Estimates from a network trained on simulations for materials that may not exist (not first-principles results):

ML-r²SCAN with HSE06's shift gives melt-quenched amorphous HfO2-La2O3-WO3-Al2O3 (13.1 mol% La2O3, 13.1 mol% WO3 and 6 mol% Al2O3, balance HfO2) (remark: a learned potential made the glass; this method failed a lab check) an estimated optical gap E_opt from Tauc extrapolation of 4.43 eV.